A fitted model's guesses for known or invented materials

ML-HSE06 with spin–orbit coupling run on InAlAs (In content 18.75%)/InAlP (In content 31.25%) heterostructure on GaAs(001) (remark: this method failed a lab check) finished: valence-band offset (first layer minus the second layer) = 0.45 eV
ML-HSE06 with spin–orbit coupling run on AlP0.6875Sb0.3125/In0.375Al0.125Ga0.5As0.5625P0.4375 on Si0.53125Ge0.46875(001) (remark: this method failed a lab check) finished: valence-band offset (first layer minus the second layer) = 0.03 eV
ML-HSE06 with spin–orbit coupling run on InGaSb (In content 12.5%)/In₀.₆₈₇₅Al₀.₃₁₂₅As₀.₅P₀.₅ heterostructure on In₀.₇₅Al₀.₂₅As(001) (remark: this method failed a lab check) finished: valence-band offset (first layer minus the second layer) = 1.06 eV
ML-HSE06 with spin–orbit coupling run on AlGaN (Al content 18.75%)/In₀.₁₂₅Al₀.₇₅Ga₀.₁₂₅N heterostructure on Al₀.₆₈₇₅Ga₀.₃₁₂₅N(0001) (remark: this method failed a lab check) finished: valence-band offset (first layer minus the second layer) = 0.24 eV
ML-HSE06 with spin–orbit coupling run on Hg₀.₃₁₂₅Zn₀.₆₈₇₅S₀.₇₅Se₀.₂₅/In₀.₃₁₂₅Al₀.₁₈₇₅Ga₀.₅P heterostructure on GaAs(001) (remark: this method failed a lab check) finished: valence-band offset (first layer minus the second layer) = -0.44 eV
ML-HSE06 with spin–orbit coupling run on InGaAs (In content 6.25%)/AlAsSb (Sb content 25%) heterostructure on InAs(110) (remark: this method failed a lab check) finished: valence-band offset (first layer minus the second layer) = 0.31 eV
ML-HSE06 with spin–orbit coupling run on InAs0.125P0.875/AlAs0.8125Sb0.1875 on InAs(001) (remark: this method failed a lab check) finished: valence-band offset (first layer minus the second layer) = -0.17 eV
ML-HSE06 with spin–orbit coupling run on In0.5Ga0.5As/In0.25Al0.5625Ga0.1875As on InP(001) (remark: this method failed a lab check) finished: valence-band offset (first layer minus the second layer) = 0.22 eV
ML-HSE06 with spin–orbit coupling run on ZnCdSe (Zn content 31.25%)/Cd₀.₆₈₇₅Mg₀.₃₁₂₅S₀.₁₈₇₅Se₀.₈₁₂₅ heterostructure on InP(001) (remark: this method failed a lab check) finished: valence-band offset (first layer minus the second layer) = 0.29 eV
ML-HSE06 with spin–orbit coupling run on Al₀.₅₆₂₅Ga₀.₄₃₇₅As₀.₀₆₂₅Sb₀.₉₃₇₅/GaAsSb (Sb content 25%) heterostructure on GaAs(001) (remark: this method failed a lab check) finished: valence-band offset (first layer minus the second layer) = 0.48 eV
ML-HSE06 with spin–orbit coupling run on In₀.₂₅Al₀.₁₈₇₅Ga₀.₅₆₂₅P/In₀.₈₁₂₅Al₀.₁₈₇₅As₀.₉₃₇₅P₀.₀₆₂₅ heterostructure on GaAs₀.₁₈₇₅P₀.₈₁₂₅(001) (remark: this method failed a lab check) finished: valence-band offset (first layer minus the second layer) = -0.82 eV
ML-HSE06 with spin–orbit coupling run on Al₀.₃₇₅Ga₀.₆₂₅As₀.₅P₀.₅/InAlP (In content 75%) heterostructure on GaAs₀.₁₂₅P₀.₈₇₅(001) (remark: this method failed a lab check) finished: valence-band offset (first layer minus the second layer) = 0.00 eV